Surrogate-model predictions

[ML-estimated DFT-HSE06] beta-silicon nitride, Fe-O pair (Fe_i–O_N) (remark: shallow levels aren't counted): (3-/2-) CTL above the VBM = 5.25 eV
[surrogate DFT-HSE06] 4H-silicon carbide, interstitial vanadium atom adjacent to a Be atom occupying a C lattice site (remark: shallow levels aren't counted): (1-/0) CTL above the VBM = 2.48 eV
[ML-predicted DFT-HSE06] rutile GeO2 [P42/mnm], N on O's site next to interstitial Be (remark: shallow levels aren't counted): (1+/2+) CTL above the VBM = 0.47 eV
[ML-DFT-HSE06] α-quartz silicon dioxide, Cr-Ga pair (Cr_i–Ga_O) (remark: shallow levels aren't counted): (1+/2+) CTL above the VBM = 1.75 eV
[surrogate DFT-HSE06] monoclinic zirconium dioxide [P2_1/c, no. 14], W-Sn pair (W_Zr–Sn_Zr) (remark: shallow levels aren't counted): (0/1+) CTL above the VBM = 3.57 eV
[ML-estimated DFT-HSE06] α-gallium(III) nitride, Li-F pair (Li_i–F_i) (remark: shallow levels aren't counted): (0/2+) CTL above the VBM = 0.28 eV
[ML-estimated DFT-HSE06] diamond-cubic Ge [Fd-3m], As on Ge's site next to interstitial Cl (remark: shallow levels aren't counted): (1+/2+) CTL above the VBM = 0.28 eV
[estimated DFT-HSE06] c-silicon, Zn-Au pair (Zn_Si–Au_Si) (remark: shallow levels aren't counted): (0/1+) CTL above the VBM = 0.14 eV
[estimated DFT-HSE06] beta-gallium(III) oxide, Zn-W pair (Zn_Ga–W_Ga) (remark: shallow levels aren't counted): (1+/2+) CTL above the VBM = 2.21 eV
[surrogate DFT-HSE06] ZrSiO4 [I41/amd], Be on Si's site next to S on O's site (remark: shallow levels aren't counted): (2-/0) CTL above the VBM = 2.87 eV
[surrogate DFT-HSE06] rock-salt magnesia, Mn-Ag pair (Mn_i–Ag_Mg) (remark: shallow levels aren't counted): (0/1+) CTL above the VBM = 3.63 eV
[surrogate DFT-HSE06] zinc-blende GaSb [F-43m], As on Sb's site next to Cl on Sb's site (remark: shallow levels aren't counted): (0/1+) CTL above the VBM = 0.38 eV
[estimated DFT-HSE06] zinc-blende gallium(III) arsenide, Mg-Ga pair (Mg_Ga–Ga_As) (remark: shallow levels aren't counted): (2-/1-) CTL above the VBM = 1.11 eV
[surrogate DFT-HSE06] rutile SnO2 [P42/mnm], B on Sn's site next to interstitial Cl (remark: shallow levels aren't counted): (0/1+) CTL above the VBM = 1.06 eV
[ML-estimated DFT-HSE06] rhombohedral perovskite LAO, Cu-F pair (Cu_i–F_O) (remark: shallow levels aren't counted): (2+/3+) CTL above the VBM = 2.01 eV
[ML-predicted DFT-HSE06] C [Fd-3m], interstitial F next to interstitial Ni (remark: shallow levels aren't counted): (1-/0) CTL above the VBM = 3.34 eV